{"compound": "GdClF2", "space_group": "R-3m", "method": "ML-r2SCAN", "estimated band gap [eV]": 4.50}
{"compound": "Sc24CrSe23S24", "space_group": "P1", "system": "(1-10)-oriented surface", "method": "ML-r2SCAN", "surface energy [J/m2]": 0.40}
{"compound": "interface of AlN with In0.1875Al0.8125N (substrate: ZnO(10−10))", "method": "ML-HSE06 + SOC", "remark": "this method failed a lab check", "electron barrier from the first layer into the second [eV]": -0.89}
{"compound": "monolayer PbI2 on Y(0001)", "method": "ML-r2SCAN+rVV10", "unrelaxed work of separation [J/m²]": 3.15}
{"compound": "KCu3Zn3Sc(P2O7)4", "space_group": "P2", "method": "ML-HSEsol", "estimated band gap [eV]": 3.78}
{"compound": "SrCuIn5", "space_group": "Cmmm", "method": "ML-r2SCAN", "bulk modulus [GPa]": 47.8}
{"compound": "InP (110)/RbPrSe2 (10-14), coincidence cell 2", "method": "ML-r2SCAN+rVV10 with HSE06 band edges", "remark": "4f levels left out", "valence offset (film less substrate) [eV]": 0.43}
{"compound": "Mn3I4Br2", "space_group": "R-3m", "method": "ML-r2SCAN+rVV10", "hole mass [m_e]": 1.31}
{"compound": "BaFeO2", "space_group": "P-421m", "system": "(101)-oriented surface", "method": "ML-r2SCAN+U", "surface energy [J/m2]": 0.79}
{"compound": "LiMnF4", "space_group": "I41md", "method": "ML-r2SCAN+U and HSE06", "electronic permittivity": 2.34}
{"compound": "K3LiPu2S6", "space_group": "P-3m1", "method": "ML-r2SCAN+rVV10", "estimated band gap [eV]": 0.60}
{"compound": "Ca2GaTe", "space_group": "P63/mmc", "method": "ML-r2SCAN+rVV10", "formation energy [eV/atom]": -1.13}
{"compound": "Na2Ba3Sr3Mg2B6P12", "space_group": "P-1", "system": "(10-1)-oriented surface", "method": "ML-r2SCAN", "surface energy [J/m2]": 0.53}
{"compound": "B2Ti2O7", "space_group": "C2/m", "system": "Eu on B's site", "method": "ML-r2SCAN with HSE06 band edges", "remark": "further charges may be stable", "transition level above valence band (+1/0) [eV]": 1.45}
{"compound": "Li3AuO2", "space_group": "P42/mnm", "system": "(001) surface", "method": "ML-r2SCAN", "ionization potential [eV]": 4.37}
{"compound": "Au (110) contact to ML BiOCl", "method": "ML-r2SCAN+rVV10 with HSE06 band edges", "remark": "this method failed a lab check", "electron barrier [eV]": -0.09}
{"compound": "K6Lu2Cu10Te11", "space_group": "P-3m1", "method": "ML-r2SCAN+U and HSE06", "static dielectric constant": 11.1}
{"compound": "barium indate", "space_group": "Pnma", "method": "ML-r2SCAN", "electronic permittivity": 4.18}
{"compound": "Y2Ir3AlSi4", "space_group": "R-3m", "method": "ML-r2SCAN", "bulk modulus [GPa]": 163}
{"compound": "NiSi64", "space_group": "P-43m", "method": "ML-HSE06", "estimated band gap [eV]": 0.83}
{"compound": "NiAl (110) deposited on LiTaO3 (11−20) (lithium niobate structure)", "method": "ML-r2SCAN+rVV10 with HSE06 band edges", "electron barrier [eV]": 1.14}
{"compound": "ordered SnTe0.0625S1.9375", "space_group": "R3m", "system": "(11-20)-oriented surface, from the bulk band edges", "method": "ML-HSE06", "ionization potential [eV]": 6.86}
{"compound": "Ni6CoO8", "space_group": "Cmmm", "method": "ML-r2SCAN+U+rVV10", "estimated band gap [eV]": 1.52}
{"compound": "Y4Zr3O12", "space_group": "Cmc21", "method": "ML-r2SCAN", "mean linear thermal expansion at 300 K [ppm/K]": 7.8}
{"compound": "Sr2CdSb2", "space_group": "Ibam", "system": "In on Cd's site", "method": "ML-HSE06", "remark": "further charges may be stable", "transition level above valence band (+1/0) [eV]": 0.80}
{"compound": "nickel cobaltite", "space_group": "Fd-3m", "system": "evaluated at temperature T = 300 K", "method": "ML-r2SCAN+U", "isotopically pure lattice thermal conductivity [W/(m K)]": 67}
{"compound": "a-Hf–Li–O (31.6 at.% Hf, 3.5 at.% Li and 64.9 at.% O)", "method": "ML-r2SCAN", "remark": "a learned potential made the glass", "static dielectric constant": 18.8}
{"compound": "Zr3CoCu2Sn3PdRh", "space_group": "Cm", "method": "ML-r2SCAN", "shear modulus [GPa]": 62}
{"compound": "C8H8Ag2O", "space_group": "P21", "method": "ML-r2SCAN+rVV10", "electron effective mass [m_e]": 2.08}
{"compound": "NiAl (110) on a BP (110) substrate", "method": "ML-r2SCAN+rVV10", "remark": "this method failed a lab check", "work of separation [J/m²]": 2.24}
{"compound": "Mn2Al3", "space_group": "I4/mmm", "method": "ML-r2SCAN", "plasma frequency [eV]": 3.87}
{"compound": "a-Si–Al–O–N (34.7 at.% Si, 2.2 at.% Al, 43.5 at.% O and 19.5 at.% N)", "method": "ML-r2SCAN", "remark": "a learned potential made the glass", "estimated gap with tail states [eV]": 3.84}